Estimates for ideal, clean interfaces

With ML-predicted r2SCAN+rVV10, we obtain for a film of K2S(110) [Fm-3m] on K2UO4(001) [I4/mmm] an ideal work of separation (W_sep) of 0.29 J m-2.